amorphous Ti62Si22Zr10Mo6 by ML-r2SCAN (remark: a learned potential made the glass) → volumetric mass density 5.02 g/cc
glassy W0.35In0.35Sn0.3O2.175 by ML-r²SCAN+rVV10 (remark: a learned potential made the glass) → volumetric mass density 6.65 g/cc
glassy W0.12Ge0.32P0.56 by ML-r2SCAN (remark: a learned potential made the glass) → volumetric mass density 5.31 g/cc
amorphous Te27Nb25Si24Ta24 oxide by ML-r²SCAN+rVV10 (remark: a learned potential made the glass) → volumetric mass density 4.95 g/cc
amorphous Fe69B21W10 by ML-r2SCAN (remark: a learned potential made the glass) → volumetric mass density 9.05 g/cc
amorphous Al73Si27 oxynitride with 25% N by ML-r²SCAN+rVV10 (remark: a learned potential made the glass) → volumetric mass density 3.02 g/cc
glassy Ge0.08Se0.5S0.42 by ML-r²SCAN+rVV10 (remark: a learned potential made the glass) → volumetric mass density 3.30 g/cc
melt-quenched amorphous Ga0.68Ge0.04Sb0.28 by ML-r²SCAN+rVV10 (remark: a learned potential made the glass) → volumetric mass density 5.75 g/cc
glassy Ge0.14S0.86 by ML-r²SCAN+rVV10 (remark: a learned potential made the glass) → volumetric mass density 2.30 g/cc
glassy silicon titanium oxynitride (Ti/(Si+Ti) = 0.04, N/(N+O) = 0.75) by ML-r²SCAN+rVV10 (remark: a learned potential made the glass) → volumetric mass density 2.97 g/cc
melt-quenched amorphous W0.6Cr0.35Zr0.05 by ML-r2SCAN (remark: a learned potential made the glass) → volumetric mass density 14.88 g/cc
glassy Ta0.51Sn0.19Se0.3 by ML-r²SCAN+rVV10 (remark: a learned potential made the glass) → volumetric mass density 10.78 g/cc
glassy Si0.51Te0.16Se0.33 by ML-r²SCAN+rVV10 (remark: a learned potential made the glass) → volumetric mass density 3.49 g/cc
glassy hafnium aluminum yttrium silicon oxynitride (Al/(Hf+Al+Y+Si) = 0.29, Y/(Hf+Al+Y+Si) = 0.17, Si/(Hf+Al+Y+Si) = 0.14, N/(N+O) = 0.17) by ML-r²SCAN+rVV10 (remark: a learned potential made the glass) → volumetric mass density 6.33 g/cc
amorphous Cu71Zr29 oxide by ML-r²SCAN+rVV10 (remark: a learned potential made the glass) → volumetric mass density 5.66 g/cc
glassy Sn0.52Zn0.27In0.21O1.62 by ML-r²SCAN+rVV10 (remark: a learned potential made the glass) → volumetric mass density 6.49 g/cc
glassy Ga0.66Ge0.19Nb0.15O1.745 by ML-r²SCAN+rVV10 (remark: a learned potential made the glass) → volumetric mass density 4.85 g/cc
glassy Mg0.73Zn0.15Al0.12O1.06 by ML-r²SCAN+rVV10 (remark: a learned potential made the glass) → volumetric mass density 3.35 g/cc
glassy Si0.42Al0.32Ge0.13B0.13O1.775 by ML-r²SCAN+rVV10 (remark: a learned potential made the glass) → volumetric mass density 2.60 g/cc
glassy silicon yttrium oxynitride (Y/(Si+Y) = 0.34, N/(N+O) = 0.12) by ML-r²SCAN+rVV10 (remark: a learned potential made the glass) → volumetric mass density 3.50 g/cc
amorphous Sb57In10Te33 by ML-r²SCAN+rVV10 (remark: a learned potential made the glass) → volumetric mass density 6.11 g/cc
amorphous Hf54Zr25Al11Mo10 oxide by ML-r²SCAN+rVV10 (remark: a learned potential made the glass) → volumetric mass density 7.44 g/cc
melt-quenched amorphous Zn0.32Zr0.29Cu0.26Si0.13 by ML-r2SCAN (remark: a learned potential made the glass) → volumetric mass density 7.01 g/cc
glassy hafnium aluminum oxynitride (Al/(Hf+Al) = 0.11, N/(N+O) = 0.8) by ML-r²SCAN+rVV10 (remark: a learned potential made the glass) → volumetric mass density 9.79 g/cc